These calculated values have been blurred a little, so none is exact.

We consider v_Ta-mediated Mg_Ta diffusion in bcc Ta (Im-3m), for which the approximate r2SCAN meta-GGA vacancy formation energy is 2.9 eV.
Property: partition energy in In₀.₅Al₀.₅As relative to In₀.₅Ga₀.₅As; system: Mg substituting for Al, Ga or In at the In₀.₅Al₀.₅As/In₀.₅Ga₀.₅As(001) interface (1.44×10¹⁴/cm²); approximate r2SCAN meta-GGA value: 0.02 eV.
The table lists the approximate r2SCAN meta-GGA migration barrier E_m in the [0 0 1] direction for silver hopping between interstitial positions in polar orthorhombic HfO₂ (Pca2₁, q = 0, unpaired electrons: 1) as about 1.54 eV.
For S migration by the vacancy mechanism in TiO2 (I41/amd, anatase, on O's site, paired with a vacancy of O, charge +2), the migration barrier in all three dimensions expected from approximate r2SCAN meta-GGA is 2.18 eV.
Property: pairing energy (C_Si⁻ + Hf_Si⁰ → (C_Si–Hf_Si)⁻, > 0 is attractive); system: C_Si–Hf_Si in β-Si₃N₄ (P6₃/m); approximate r2SCAN meta-GGA value: about 1.5 eV.
For the p-type SBH for an Er₃Si₅ contact on GaSb(001) (remark: this method failed a lab check: a barrier's change between two contacts on one III–V crystal; this method failed a lab check: a barrier's change between two nitrides or other such compounds on Si or Ge; 4f levels left out), the approximate r2SCAN with HSE06 band edges value is about 1.05 eV.
The approximate r2SCAN+rVV10 with HSE06 band edges number for the valence band lineup (antimonene measured from GaS) of a GaS/antimonene van der Waals heterostructure (remark: this method failed a lab check: barrier for holes) is 2.17 eV.
In the approximate r2SCAN meta-GGA description of Ga_Al–N_O in α-Al₂O₃ (R-3c), the E(d = 3.43 Å) − E(nearest pair) for q = -1 (lowest found) is 0.3 eV.
We consider KTaO3/KSbO3 on SrTiO3(001), for which the approximate dielectric-dependent hybrid+SOC valence band lineup (KTaO₃ measured from KSbO₃) is 0.2 eV.
Estimated valence band lineup (PtSTe measured from Sb₂Te₃) for a Sb₂Te₃/PtSTe van der Waals heterostructure (remark: this method failed a lab check: barrier for holes) (approximate r2SCAN+rVV10 with HSE06 band edges): 0.1 eV.
For reference, the approximate HSE06+SOC conduction band lineup (In₀.₃₁₂₅Ga₀.₆₈₇₅P₀.₉₃₇₅Sb₀.₀₆₂₅ measured from Zn₀.₈₁₂₅Mg₀.₁₈₇₅S₀.₃₁₂₅Se₀.₆₈₇₅) for the interface of Zn₀.₈₁₂₅Mg₀.₁₈₇₅S₀.₃₁₂₅Se₀.₆₈₇₅ with In₀.₃₁₂₅Ga₀.₆₈₇₅P₀.₉₃₇₅Sb₀.₀₆₂₅, (110) orientation, at the in-plane lattice constant of Ge (remark: this method failed a lab check: barrier for electrons) is about -0.25 eV.
The predicted segregation energy from bulk Si₀.₅Ge₀.₅ for antimony occupying Ge or Si lattice sites at the interface of Si₀.₅Ge₀.₅ on (001)-oriented silicon (0.84×10¹⁴/cm²) (remark: the alloy is an ordered stand-in), using approximate r2SCAN meta-GGA, is -0.1 eV.
